Machine-learning estimates, not calculations

crystal	symmetry	case	functional	remark	result
germanium	-	Si on the Ge site next to Zn replacing a Ge atom	ML-estimated HSE06	-	binding energy (positive if they attract) (Si_Ge(0) + Zn_Ge(-2) → Si_Ge–Zn_Ge(-2)) -0.05 eV
polar orthorhombic HfO2	-	first-neighbour pair formed by substitutional Ca on the Hf site and a single N atom replacing O	ML-estimated HSE06	shallow levels aren't counted	0/-1 charge-state transition energy above the VBM 2.25 eV
alpha-quartz SiO2	P3221	nearest-neighbour configuration of a single Ga atom replacing O and Zr occupying one Si site	surrogate HSE06	shallow levels aren't counted	+4/+3 charge-state transition energy above the VBM 0.73 eV
β-Si3N4	-	one B atom in place of a host Si atom paired with Ag on the Si sublattice at nearest-neighbour distance	surrogate HSE06	-	binding energy of the pair in charge state 0 0.99 eV
3C-SiC	-	0 state of Hf interstitial	ML-estimated r2SCAN	-	long-range migration barrier 1.9 eV
alpha-Al2O3	R-3c	B on Al's site next to interstitial C	ML-HSE06	-	pair binding energy at total charge -2 1.81 eV
fluorite CaF2	-	K on the Ca site beside Hf at a Ca site	estimated HSE06	-	neutral-state association energy 7.26 eV
wurtzite AlN	P63mc	substitutional S on the N site with Co at an interstitial site as its nearest neighbour	ML-estimated HSE06	-	binding energy (positive if they attract) (Fermi level at the valence band's top) -1.53 eV
beta-Ga2O3	C2/m	Na_Ga-Li_i complex	estimated HSE06	-	binding energy of the pair in charge state +1 0.59 eV
wurtzite GaN	-	F_N substitution paired with a Hf atom occupying a Ga site	estimated HSE06	-	charge-neutral pair binding energy 0.52 eV
SnO2	P42/mnm	Cd substituting Sn and migrating via a Sn vacancy in the -6 charge state, rutile	surrogate r2SCAN	-	rate-limiting migration barrier 2.14 eV
monoclinic ZrO2	P21/c	B on Zr's site next to interstitial H	ML-estimated HSE06	-	stabilization energy of the pair in B_Zr(-1) + H_i(-1) → B_Zr–H_i(-2) 1.07 eV
2H-MoS2	-	vacancy on the S sublattice adjacent to a vanadium interstitial	ML-HSE06	shallow levels aren't counted	transition level above valence band (0/-1) 1.4 eV
bixbyite In2O3	-	substitutional Mg on the In site immediately neighbouring one Cu atom in place of a host In atom	estimated HSE06	-	binding energy (positive if they attract) (between neutral defects) 0.85 eV
anatase TiO2	-	nearest-neighbor pair of a Na atom at an interstitial site and substitutional Se on the O sublattice	surrogate HSE06	-	E_B (neutral) 0 eV
TiN	Fm-3m	Ag on the N site paired with a N vacancy, rock-salt	ML-r2SCAN	-	migration barrier 3.46 eV
zircon, ZrSiO4	-	interstitial H beside substitutional Ga on the Si sublattice	ML-predicted HSE06	-	binding energy (positive if they attract) (Ga_Si(-1) + H_i(-1) → Ga_Si–H_i(-2)) -0.18 eV
diamond cubic Si	Fd-3m	complex of one S atom in place of a host Si atom and an extra Mn atom between lattice sites at nearest-neighbour separation	ML-HSE06	-	binding energy, neutral complex from neutral partners 1.5 eV
bulk 2H-WSe2	-	complex of Se occupying one W site and Nb substituting for W at nearest-neighbour separation	surrogate HSE06	-	neutral complex dissociation energy 0.21 eV
diamond	-	B on C's site next to Pt on C's site	surrogate HSE06	-	pair binding energy (B_C(-1) + Pt_C(+1) → B_C–Pt_C(0)) 1.81 eV
orthorhombic Si2N2O	-	B in interstitial configuration carrying total charge 0	ML-predicted r2SCAN	-	long-range migration barrier 1.82 eV
Hf0.5Zr0.5O2 in hafnia's polar orthorhombic form, with Hf and Zr in alternate (001) planes	-	first-neighbour pair formed by C at a site normally held by Hf and La substituting for Hf	surrogate HSE06	-	binding energy (positive if they attract) (C_Hf(+1) + La_Hf(-1) → C_Hf–La_Hf(0)) 1.01 eV
rock-salt MgO	-	V_Mg defect directly beside the F_O substitutional defect	surrogate HSE06	-	binding energy of the +1 complex 0.62 eV
zinc-blende GaAs	-	complex of a Cl_As substitution and a Si_Ga substitution	ML-predicted HSE06	-	binding energy (positive if they attract) (Fermi level at the valence band's top) -0.8 eV
alpha-quartz GeO2	-	nearest-neighbour pair of S occupying one O site and Li at a site normally held by Ge	ML-estimated HSE06	-	binding energy with the Fermi level at the host's own trapped hole's level 5.91 eV